| crystal | symmetry | theory | SOC-induced conduction-band spin splitting [meV] |
|---|---|---|---|
| MgK2Br2F2 | No. 139 | ML-r²SCAN + spin-orbit coupling | 0.0 |
| NbCrCaO5 | No. 14 | ML-r²SCAN + spin-orbit coupling | 0.0 |
| C18H22Y2O10 | No. 2 | ML-r²SCAN + spin-orbit coupling | 0.0 |
| IrInNa2S4 | No. 166 | ML-r²SCAN + spin-orbit coupling | 0.0 |